Estimates, from a fitted model

Columns: ML-estimated unit-cell parameter a [ångströms]; ML-estimated formation energy [eV/atom]; ML-estimated polycrystalline bulk modulus [GPa]; ML-estimated H_V [HV]; ML-estimated highest optical phonon frequency [cm-1]
rhombohedral CaAg4As2 (space group R-3m, rhombohedral): 4.516 -0.31 65 160 190
rhombohedral Al1.8Fe0.2S3 (space group R-3c, rhombohedral): 7.39 -1.25 86 400 480
SmIO (space group P4/nmm): 4.047 -2.99 37.5 290 470
KBa4(BN2)3 (space group Im-3m): 8.05 -1.13 58 440 1700
hexagonal AlHSc (space group P-62m, hexagonal): 5.427 -0.61 89 611 980
trigonal SrCa0.02Mg1.98FeH8 (space group P-3m1, trigonal): 5.000 -0.41 51 420 1800
rhombohedral TlCdN3H6 (space group R3, rhombohedral): 9.07 -0.08 23.7 180 2800
tetragonal TbB2Pd2 (space group I4/mmm, tetragonal): 4.288 -0.66 156 800 690
tetragonal Ho5Sb3 (space group I4/mcm, tetragonal): 8.52 -1.08 70 300 180
tetragonal LuHf2S4 (space group I4/mmm, tetragonal): 7.63 -1.89 101 579 360
cubic Rb2Sn0.99Se0.01F6 (space group Fm-3m, cubic): 7.81 -2.94 20.4 100 580
cubic Cs3I6Pr (space group Fm-3m, cubic): 12.69 -1.74 10.2 48 130
tetragonal Ir0.09Sn0.91O2 (space group P42/mnm, tetragonal): 4.720 -1.88 215 1300 800
tetragonal Sr2AsH4F13 (space group P4122, tetragonal): 7.39 -2.67 32.0 130 1600
cubic Ba2CeOsO6 (space group Fm-3m, cubic): 8.24 -2.76 134 900 750
hexagonal La16AuSi12 (space group P-62m, hexagonal): 10.16 -0.79 64 440 310